ML estimates for possibly hypothetical materials (not first-principles results).

Calculations on Rb3NiO3 (P21/c) with ML-r²SCAN+U shifted to the HSE06 gap yield a predicted blueshift of the absorption onset from the bandgap of 0.01 eV.

Calculations on Tl3I2Cl (C2/c) with ML-r²SCAN+rVV10 shifted to the HSE06 gap yield a predicted blueshift of the absorption onset from the bandgap of 0.09 eV.

With ML-r²SCAN shifted to the HSE06 gap+SOC, we obtain for CsRb3Ca4La4Br24 (P213) a predicted blueshift of the absorption onset from the bandgap of 0.04 eV.

With ML-r²SCAN+U shifted to the HSE06 gap, we obtain for AgAs2(PO4)(P2O7) (R-3) a predicted blueshift of the absorption onset from the bandgap of 0.57 eV.

Calculations on CsAgAsF6 (Pbca) with ML-r²SCAN shifted to the HSE06 gap yield a predicted blueshift of the absorption onset from the bandgap of 0.08 eV.

With ML-r²SCAN shifted to the HSE06 gap, we obtain for LaScUO6 (P-31c) a predicted blueshift of the absorption onset from the bandgap of 0.18 eV.

With ML-r²SCAN shifted to the HSE06 gap, we obtain for Ca4TiGa2Au2O12 (Pnna) a predicted blueshift of the absorption onset from the bandgap of 0.49 eV.

Calculations on Mn2AlCrO6 (P1) with ML-r²SCAN+U shifted to the HSE06 gap yield a predicted blueshift of the absorption onset from the bandgap of 0.10 eV.

Calculations on Mn3VSb2(PS4)6 (R3) with ML-r²SCAN+U shifted to the HSE06 gap yield a predicted blueshift of the absorption onset from the bandgap of 0.05 eV.

With ML-r²SCAN+U shifted to the HSE06 gap, we obtain for BaCa7Ti7Mn2Bi2O28 (C2/c) a predicted blueshift of the absorption onset from the bandgap of 0.44 eV.

With ML-r²SCAN+rVV10 shifted to the HSE06 gap, we obtain for GaAlSe3 (Cm) a predicted blueshift of the absorption onset from the bandgap of 0.34 eV.

Calculations on C8H8N2O4Pt2 (P21/c) with ML-r²SCAN+rVV10 shifted to the HSE06 gap yield a predicted blueshift of the absorption onset from the bandgap of 0.10 eV.